These calculated values have been blurred a little, so none is exact

formula & symmetry & system & theory & result \\
\hline
θ-aluminum oxide & - & oxygen–aluminum divacancy & approximate HSE06 & pairing energy ($\mathrm{V_{Al}}^{1-}$ + $\mathrm{V_{O}}^{2+}$ ⇌ ($\mathrm{V_{Al}}$–$\mathrm{V_{O}}$)$^{1+}$, energy cost of separating the pair) 2.93 eV \\
wurtzite ZnO & P63mc & In on Zn's site next to Si on Zn's site & approximate HSE06 & pairing energy (neutral pair from neutral constituents, energy cost of separating the pair) -1.15 eV \\